Estimates, from a fitted model

Columns: ML-estimated band-gap energy [electron-volts]; ML-estimated static dielectric constant
Cu0.75Ag0.25CdInSe3 | 1.41 11.3
AgYbCaS3 | 2.16 14.4
SnCdEuSe4 | 1.93 12.6
ReCaCs2Br8 | 2.05 6.5
Rb3Ag9As4S16 | 2.16 9.3
Ce4Se2.55S0.45O4 | 1.83 19.5
Al2O7Rb8 | 3.75 9.2
SrCsAsS4 | 2.87 9.4